crystal & symmetry & case & method & ionization potential [eV] \\
\hline
Lu2CdSe4 & Imma & (211) surface & ML-r2SCAN+rVV10 & 5.67 \\
rubidium thallium manganese bromide (RbTlMnBr4) & #11 & (001) surface plane & ML-r2SCAN+U+rVV10 & 6.05 \\
potassium chromium tin sulfide (KCrSnS4) & #6 & (010) surface plane & ML-r2SCAN & 5.10 \\
SrSiF6 & #2 & (110) surface plane & ML-r2SCAN & 9.42 \\
Hf16Mg16PN31 & #42 & (100) surface plane & ML-r2SCAN & 3.75 \\
GdSI & #29 & (010) surface plane & ML-r2SCAN+rVV10 & 6.67 \\
Li3GeS2 & P2/m & (001) surface & ML-r2SCAN & 3.76 \\
Sr(IO3)2·H2O & #14 & (102) surface plane & ML-r2SCAN & 6.81 \\